Estimates for ideal, clean interfaces

Cmcm Hf3AlN(001) on P21/c Ag2SiS3(10-1) by ML-r²SCAN+rVV10 (remark: this method failed a lab check: work of separation) => work of separation 2.39 J/m²
Si2N2O(010) [Cmc21] with an AlN(10-10) [P63mc] overlayer by ML-r²SCAN+rVV10 => work of separation 4.34 J/m²
P2/c ZnWO4(010) on P42/mnm ZnSb2O6(100) by ML-r²SCAN+rVV10 => work of separation 0.76 J/m²
MoP(10-10) [P-6m2] with an IrGe4(10-11) [P3121] overlayer by ML-r²SCAN+rVV10 => work of separation 1.99 J/m²
SrTe(100) [Fm-3m] with a CsBr(110) [Pm-3m] overlayer by ML-r²SCAN+rVV10 => work of separation 0.27 J/m²
Pnma TiB(001) on Fdd2 Ba3P4(010) by ML-r²SCAN+rVV10 (remark: this method failed a lab check: work of separation) => work of separation 2.03 J/m²
BaSrTi2O6(110) [I4mm] [perovskite (100)] with a BaTiO3(100) [P4mm] overlayer by ML-r²SCAN+rVV10 => work of separation 2.74 J/m²
I41/a ZrGeO4(112) on Fm-3m Rb2PtCl6(111) by ML-r²SCAN+rVV10 => work of separation 0.39 J/m²